Surrogate-model predictions for possibly hypothetical materials

## glassy Sn20.5Al15.4O64.1
ML-DFT-r2SCAN results
remark: a learned potential made the glass
static dielectric constant ε0: 12

## glassy Y24B16O60
ML-DFT-r2SCAN results
remark: a learned potential made the glass
static dielectric constant ε0: 13

## glassy Al18.6Ti9.9Sc9.5O62
ML-DFT-r2SCAN results
remark: a learned potential made the glass
static dielectric constant ε0: 16

## glassy germanium-selenium-sulfur (15 at.% Ge, 62 at.% Se and 23 at.% S)
ML-DFT-r2SCAN results
remark: a learned potential made the glass
static dielectric constant ε0: 6.8

## amorphous S82La18 oxynitride with 22% N
ML-DFT-r2SCAN results
remark: a learned potential made the glass
static dielectric constant ε0: 9

## glassy Ti26.8Zn6.7Nb1.8O64.7
ML-DFT-r2SCAN results
remark: a learned potential made the glass
static dielectric constant ε0: 29

## glassy hafnium-calcium-nitrogen-hydrogen (43 at.% Hf, 32 at.% Ca, 13 at.% N and 12 at.% H, density 2.413 g/cm³)
ML-DFT-r2SCAN results
remark: a learned potential made the glass
static dielectric constant ε0: 15

## glassy Al25.1Ge9.9B3O62
ML-DFT-r2SCAN results
remark: a learned potential made the glass
static dielectric constant ε0: 8

## glassy Lu18.2Hf18.2O63.6
ML-DFT-r2SCAN results
remark: a learned potential made the glass
static dielectric constant ε0: 17

## amorphous Hf56Zn44 oxide
ML-DFT-r2SCAN results
remark: a learned potential made the glass
static dielectric constant ε0: 17

## glassy Zn25.1Ge12.3W2.5Al1.2O58.9
ML-DFT-r2SCAN results
remark: a learned potential made the glass
static dielectric constant ε0: 11

## glassy Sn14.5Si8.6W7.7O69.2
ML-DFT-r2SCAN results
remark: a learned potential made the glass
static dielectric constant ε0: 9

## amorphous La69Al19Co12 oxynitride with 17% N
ML-DFT-r2SCAN results
remark: a learned potential made the glass
static dielectric constant ε0: 23

## glassy Zr25.9Na6.2Hf4.4O63.6
ML-DFT-r2SCAN results
remark: a learned potential made the glass
static dielectric constant ε0: 21

## glassy Si26.8Lu8.5O61.5N3.2
ML-DFT-r2SCAN results
remark: a learned potential made the glass
static dielectric constant ε0: 6.3

## amorphous SiBaO$_{x}$N$_{y}$ (Si:Ba = 80:20, O:N = 75:25)
ML-DFT-r2SCAN results
remark: a learned potential made the glass
static dielectric constant ε0: 8

## amorphous Si52Al48 at 2.569 g/cm³
ML-DFT-r2SCAN results
remark: a learned potential made the glass
static dielectric constant ε0: 18

## glassy germanium-tellurium-selenium (22 at.% Ge, 19 at.% Te and 59 at.% Se)
ML-DFT-r2SCAN results
remark: a learned potential made the glass
static dielectric constant ε0: 11

## glassy Si37.6Zr2.4O19.8N40.2
ML-DFT-r2SCAN results
remark: a learned potential made the glass
static dielectric constant ε0: 8

## amorphous Al77Hf11Bi12 oxide
ML-DFT-r2SCAN results
remark: a learned potential made the glass
static dielectric constant ε0: 12

## glassy antimony-tellurium-sulfur (51 at.% Sb, 22 at.% Te and 27 at.% S)
ML-DFT-r2SCAN results
remark: a learned potential made the glass
static dielectric constant ε0: 36

## glassy La22.6Hf14.5O62.9
ML-DFT-r2SCAN results
remark: a learned potential made the glass
static dielectric constant ε0: 23

## amorphous Ga92Al8 oxynitride with 28% N
ML-DFT-r2SCAN results
remark: a learned potential made the glass
static dielectric constant ε0: 12

## non-crystalline nickel-copper (93 at.% Ni and 7 at.% Cu)
ML-DFT-r2SCAN results
remark: a learned potential made the glass
static dielectric constant ε0: 14